Machine-learning estimates, not calculations

formula	symmetry	system	functional	remark	result
Al₂O₃ (alumina)	C2/m	Moᵢ migration, θ-phase, +1 charge state	ML-estimated r²SCAN	-	migration barrier 0.61 eV
SiC	P63mc	vanadium migration by the vacancy mechanism, 4H, on C's site, paired with a vacancy of C, charge 0	ML-estimated HSE	-	migration barrier 4.86 eV
c-boron nitride	-	nickel–nickel defect pair (Ni_B–Niᵢ)	ML-HSE	shallow levels aren't counted	transition level below conduction band (+2/+1) 5.77 eV
monoclinic hafnium oxide	-	selenium–nitrogen defect pair (Se_O–Nᵢ)	ML-estimated HSE	shallow levels aren't counted	transition level above valence band (+5/+4) 0.82 eV